Surrogate-model predictions

1. baddeleyite (zirconium oxide), complex formed by a Ca dopant on a Zr site and a Sn dopant on a Zr site: ML-HSE06 (remark: shallow levels aren't counted) transition level below conduction band (0/-2) 3.83 eV
2. 4H-carborundum, complex formed by a Be dopant on a Si site and a Se dopant on a Si site: estimated HSE06 binding energy (positive if they attract) (Be_Si(-1) + Se_Si(+2) → Be_Si–Se_Si(+1)) 1.17 eV
3. o-hafnium dioxide (space group Pca2$_{1}$, no. 29), complex formed by a Nb dopant on a Hf site and a Sc dopant on a Hf site: surrogate HSE06 (remark: shallow levels aren't counted) transition level above valence band (-4/-5) 5.97 eV
4. Al2O3 (space group R-3c), Te migration by the interstitial mechanism, corundum, charge -2: surrogate r²SCAN migration barrier 1.99 eV